Machine-learning estimates, not calculations

surrogate HSE06 run on 4H-SiC in P63mc, F on C's site next to vanadium (V, which isn't a vacancy) on C's site finished: binding energy (positive if they attract) (Fermi level at the valence band's top) = -0.85 eV
ML-estimated HSE06 run on monoclinic hafnia, v_Hf–As_Hf pair finished: binding energy (positive if they attract) (As_Hf(-3) + v_Hf(-4) → As_Hf–v_Hf(-7)) = -1.52 eV
ML-HSE06 run on wurtzite gallium(III) nitride in P63mc, Li_i–v_Ga pair (remark: shallow levels aren't counted) finished: transition level above valence band (+1/0) = 0.67 eV
ML-predicted HSE06 run on beta-Ga2O3 in C2/m, Al on Ga's site next to Ta on Ga's site finished: binding energy (positive if they attract) (Al_Ga(0) + Ta_Ga(0) → Al_Ga–Ta_Ga(0)) = 0.02 eV